Estimated by a model fitted to DFT

With estimated HSE, we obtain for a pair made of interstitial N and a Bi-on-C substitution in 4H-SiC (remark: shallow levels aren't counted) a (+1/0) level relative to the valence band maximum of 1.26 eV.